Within ML-r2SCAN, amorphous SiO2/HfO2 with an oxide layer of 75% Sr and 25% Zr (remark: a learned potential made the glass; this method failed a lab check; the HfO2 is largely crystalline) is found to have a ΔV$_{th}$ of -0.946 V.
the H-terminated diamond (111)/Sc$_3$CoC$_4$ interface was studied in ML-r2SCAN with HSE06 band edges (remark: this method failed a lab check), where its n-type Schottky barrier equals 4.56 eV.
the interface of InP with MgSeTe (Te fraction 0.5), strained to In$_{0.25}$Al$_{0.75}$Sb (001) was studied in ML-HSE06 + spin-orbit coupling (remark: this method failed a lab check), where its valence band lineup (first layer measured from the second layer) equals 0.79 eV.
Si$_5$Zn$_2$Al (space group Pbam, orthorhombic) was studied in ML-r2SCAN, where its K$_0$ equals 89 GPa.